Task: estimate the ML-HSE06 + spin-orbit coupling result for the Hg0.0625Zn0.9375S0.875Se0.125/ZnS heterojunction, strained to Zn0.4375Mg0.5625S (110) (remark: this method failed a lab check).
Answer: conduction-band offset (ZnS minus Hg0.0625Zn0.9375S0.875Se0.125) 0.18 eV